Rough figures, taken from calculations and perturbed at random.

The approximate HSE06 value of the metastable (-1/0) thermodynamic transition level below the conduction band edge for a nearest-neighbor O(N)–O(N) pair in w-aluminium nitride is 0.3 eV.
Result for sulfur sitting on arsenic or phosphorus sites where the In0.5Ga0.5As layer meets the underlying InP(001) (1.43×10¹⁴ per cm²), approximate HSE06 level, bulk-to-interface segregation energy ΔE_seg (In0.5Ga0.5As bulk reference): about 0.0 eV.
With the approximate r2SCAN+rVV10 functional, the ideal work of separation for a film of Cu3NbSe4 (100) on LaSF (001) works out to about 1.2 J m-2.
Within the approximate HSE06 approximation, the metastable (-1/0) thermodynamic transition level above the valence band edge for a vacancy of Zn next to interstitial H in zinc-blende ZnS (F-43m) takes the value 0.21 eV.
With exchange and correlation described by approximate HSE06, the binding energy for Va(Si)⁻² + O(i)⁰ -> (Va(Si)–O(i))⁻² (energy cost of separating the pair) for a nearest-neighbor O(i)–Va(Si) pair in β-trisilicon tetranitride (remark: v_Si–O_i(-2) can rearrange into a lower defect; v_Si–O_i can rearrange into a lower defect; v_Si can rearrange into a lower defect) is 1.72 eV.
What does approximate HSE06 + SOC give for the ΔE_v (first layer relative to the second layer) of InAs/AlGaSb (37.5% Al), strained to GaSb (001)? about -0.33 eV.
